Surrogate-model predictions

Q: What does ML-estimated r²SCAN+rVV10 give for the HoTl(100)/GaSb(100) interface (remark: this method failed a lab check: work of separation)?
A: The interface separation energy is 2.32 J/m^2.

Q: What does ML-estimated r²SCAN+rVV10 give for the MoSe2(0001)/Li2O(111) interface?
A: The interface separation energy is 0.38 J/m^2.

Q: What does ML-estimated r²SCAN+rVV10 give for the YCu5(10-10)/Si(100) interface (remark: this method failed a lab check: work of separation)?
A: The interface separation energy is 3.08 J/m^2.

Q: What does ML-estimated r²SCAN+rVV10 give for the Cu(100)/MgGeP2(110) interface (remark: this method failed a lab check: work of separation)?
A: The interface separation energy is 1.92 J/m^2.

Task: estimate the ML-estimated r²SCAN+rVV10 result for I4/mcm CuAl2(101) on R-3m RbTmS2(10-14) (remark: this method failed a lab check: work of separation).
Answer: interface separation energy 0.97 J/m^2

Q: What does ML-estimated r²SCAN+rVV10 give for P63mc Ru7B3(10-10) on Pnma NiSi(001)?
A: The interface separation energy is 4.19 J/m^2.

Task: estimate the ML-estimated r²SCAN+rVV10 result for Cmcm BaZnOS(010) on P21/c Ba2Bi2O5(011).
Answer: interface separation energy 0.72 J/m^2

Task: estimate the ML-estimated r²SCAN+rVV10 result for Fd-3m Ge(111) on R-3m RbHoS2(0001).
Answer: interface separation energy 0.32 J/m^2

Q: What does ML-estimated r²SCAN+rVV10 give for the TaN(10-10) [P-6m2]/Ra(110) interface?
A: The interface separation energy is 1.56 J/m^2.

Q: What does ML-estimated r²SCAN+rVV10 give for the Y2Ge2O7(001)/Na2HgO2(001) interface?
A: The interface separation energy is 0.88 J/m^2.

Task: estimate the ML-estimated r²SCAN+rVV10 result for the Sn(110)/BaMg2As2(0001) interface (remark: this method failed a lab check: work of separation).
Answer: interface separation energy 0.69 J/m^2

Q: What does ML-estimated r²SCAN+rVV10 give for the B13C2(01-12)/body-centered cubic W(110) interface?
A: The interface separation energy is 5.26 J/m^2.

Task: estimate the ML-estimated r²SCAN+rVV10 result for the Yb(100)/PaAs(100) interface.
Answer: interface separation energy 1.48 J/m^2

Task: estimate the ML-estimated r²SCAN+rVV10 result for the NbSi2(10-10)/CaO2(001) interface (remark: this method failed a lab check: work of separation).
Answer: interface separation energy 5.53 J/m^2

Task: estimate the ML-estimated r²SCAN+rVV10 result for the TaP(001)/Co2AlSi2(0001) interface.
Answer: interface separation energy 4.82 J/m^2

Task: estimate the ML-estimated r²SCAN+rVV10 result for the Hf2Te(100)/NbGa3(112) interface.
Answer: interface separation energy 2.16 J/m^2